| compound | functional | remark | electron barrier height [eV] |
|---|---|---|---|
| Pt (111) contact to 1L-MoSe2 | ML-r2SCAN+rVV10 with HSE06 band edges | this method failed a lab check | 1.02 |
| ZrSiS contact to 1L-HfSe2 | ML-r2SCAN+rVV10 with HSE06 band edges | this method failed a lab check | 0.28 |